Crystal; Space group; System; Method; Remark; Result
Hf₂Ga₃/In₂AsP(110) Schottky contact; -; -; ML-DFT (r2SCAN); -; interface energy E_int 0.6 J/m^2
Sr₂TiB₆; Pbam, no. 55; -; ML-DFT (r2SCAN); -; predicted band gap 0.0 eV
Nb₀.₅₁Ca₀.₄₉O₀.₅₇N₀.₇₉ glass; -; -; ML-r2SCAN+rVV10; a learned potential made the glass; formation energy -2.0 eV per atom
Ca₁₆NiSi₇O₃₂; Cm, no. 8; T = 300 K; ML-DFT (r2SCAN); -; phonon thermal conductivity of the isotopically pure crystal 1.4 W/(m K)
FeNi6Ga; P4/mmm; (001) surface; ML-RPBE; -; hydrogen adsorption energy calculated with the RPBE functional -0.4 eV
K₃Ag₃As₂; R-3m, no. 166; barium on the silver site; ML-DD-RSH-CAM; further charges may be stable; (+/0) charge transition level above the VBM 1.7 eV
scheelite-type hafnium germanate; -; (213) slab, from the bulk band edges; ML-DFT (r2SCAN); -; ionisation energy 7.8 eV
ErIrSi₃; I4mm, no. 107; -; ML-DFT (r2SCAN); -; room-temperature resistivity 27 uOhm cm
ScPd₆In; Fm-3m, no. 225; -; ML-DFT (r2SCAN); -; plasma energy 4.3 eV
Li₃Sb(110) [Fm-3m] grown on LaAlO₃(10-14) [R-3c]; -; -; ML-r2SCAN+rVV10 with HSE06 band edges; -; valence band offset (Li₃Sb relative to LaAlO₃) 4.2 eV
K₂Li₂NpTe₄; C2/m, no. 12; -; ML-r2SCAN+rVV10; -; predicted band gap 0.8 eV
BaPd2Te2; P4/mmm; neutral Pd vacancy, Pd-rich; ML-DFT (r2SCAN); -; formation energy E_f 0.4 eV
amorphous Al74La18Si8 oxide; -; -; ML-hybrid DFT (HSE06); a learned potential made the glass; predicted energy gap including band tails 5.4 eV
Fe₃Ge; P6₃/mmc, no. 194; (0001) slab; ML-DFT (r2SCAN); -; DFT-r2SCAN adsorption energy of atomic hydrogen -0.8 eV
Rh₂CuBe; P4/mmm, no. 123; -; ML-DFT (r2SCAN); -; shear modulus μ 86 GPa
amorphous Si45Hf40Al15 oxide; -; -; ML-r2SCAN with HSE06's shift; "a learned potential made the glass; this method failed a lab check"; predicted Tauc-plot optical bandgap 6.0 eV
CaV₂O₆ (calcium metavanadate); C2/m, no. 12; -; ML-r2SCAN and r2SCAN+rVV10; -; high-frequency dielectric constant ε_∞ 3.8
LiZnGaAs₂; Cm, no. 8; (001) slab, from the bulk band edges; ML-DFT (r2SCAN); -; ionisation energy 4.0 eV
Pd₃AuSn₆; R-3m, no. 166; -; ML-DFT (r2SCAN); -; plasma energy 5.6 eV
amorphous Si58Hf23Cu19 oxide; -; -; ML-r2SCAN+rVV10; a learned potential made the glass; E-modulus 76 GPa
Y3PtAl3As2; P-62m; -; ML-DFT (r2SCAN); -; room-temperature resistivity 54 uOhm cm
La₂Al₄O₉; Pbam, no. 55; oxygen vacancy, in the growth limit that most favours this defect; ML-r2SCAN with HSE06 band edges; further charges may be stable; formation energy (E_F = E_g/2) -0.7 eV
Ca₂AlZn₅Ag₁₁; P4/nmm, no. 129; (001) slab; ML-DFT (r2SCAN); -; work function φ 3.7 eV
interface between Cu₃Au(111) and LiAlO₂(100); -; -; ML-r2SCAN+rVV10 with HSE06 band edges; -; Schottky barrier Φ_n 2.7 eV